This document contains no calculations or measurements, only machine-learned estimates of what each named method would give. Some random noise has been added.

According to surrogate HSE06, the total neutral-cluster binding energy for a vacant site bordered by one Si and three Bi in substitutional positions in diamond-cubic Ge (Fd-3m) equals about 4.6 eV.
Surrogate HSE06 binding energy E_b (positive means attraction) for neutral defects for C on Ti's site next to S on O's site in anatase TiO2 (I41/amd): about 0.99 eV.
Q: What is the surrogate HSE06 binding energy (positive if they attract) (between neutral defects) for an O vacancy defect neighboring Hf substituting for Sn in cassiterite (SnO<sub>2</sub>)? A: -0.02 eV.
For the work of separation (relaxed separated slabs minus the joined interface, per unit area, with the impurity on its preferred side) for an overlayer of Ta (110) on AlF3 (10-10) with 1.3e15 P atoms per square centimetre at the buried interface (remark: not checked against measurements), the surrogate r²SCAN value is 0.0 J/m².
For the Cr_Si–Pt_Ge pair in zinc-blende SiGe (modeled as an ordered alloy), the pairing energy for neutral pair from neutral constituents (energy cost of separating the pair) at the surrogate HSE06 level of theory is 0.8 eV.
The surrogate HSE06 value of the pair binding energy for neutral pair from neutral constituents (> 0 is attractive) for the Sn_Ge-Li_i associate in zinc-blende GeSi (F-43m, an ordered alloy) is 0.0 eV.
Property: interfacial dopant segregation energy; system: NbSi2 (CrSi2 type) on SiGe (100) with an extra Mn atom between lattice sites at the interface (remark: an idealized interface); surrogate r²SCAN value: -3.6 eV.
Surrogate HSE06 binding energy (positive if they attract) (between neutral defects) for a substitutional Bi impurity neighboring a substitutional Au impurity (Bi_Ge–Au_Ge) in α-Ge: 1.4 eV.
